Estimated by a model fitted to DFT

crystal & functional & remark & work of separation [J/m²] \\
\hline
tetragonal Ir$_3$Si(001) on B2 PrMg(100) & ML-estimated r²SCAN+rVV10 & - & 4.25 \\
tetragonal MnAl(001) on orthorhombic BaGeO$_3$(001) & ML-estimated r²SCAN+rVV10 & this method failed a lab check: work of separation & 0.9 \\
tetragonal PdHg(101) on 2H-AgAlO$_2$(11$\bar{2}$0) & ML-estimated r²SCAN+rVV10 & this method failed a lab check: work of separation & 1.05 \\
cubic SrF$_2$(111) on cubic GeTe(111) & ML-estimated r²SCAN+rVV10 & - & 0.32 \\
film of Li(110) on NaF(001) & ML-estimated r²SCAN+rVV10 & this method failed a lab check: a work of adhesion's change between two substrates & 0.5 \\
bcc Ta(100) on hexagonal LaGa$_2$(0001) & ML-estimated r²SCAN+rVV10 & - & 3.31 \\
film of Ba(110) on diamond-structured C(110) & ML-estimated r²SCAN+rVV10 & this method failed its lab check & 2.54 \\
P6/mmm ThNi2(0001) on P63/mmc Co(0001) & ML-estimated r²SCAN+rVV10 & - & 4.05 \\
half-Heusler LiAlSi(100) on tetragonal Cu$_2$CdSiTe$_4$(001) & ML-estimated r²SCAN+rVV10 & - & 1.56 \\
orthorhombic PbBr$_2$(001) on rhombohedral RbLuSe$_2$(11$\bar{2}$0) & ML-estimated r²SCAN+rVV10 & - & 0.7 \\
rhombohedral Ni$_3$Se$_2$(10$\bar{1}$1) on pyrite-type PdSb$_2$(100) & ML-estimated r²SCAN+rVV10 & - & 0.87 \\
I4/mmm WSi2(001) on Fm-3m KH(100) & ML-estimated r²SCAN+rVV10 & this method failed a lab check: work of separation & 0.67 \\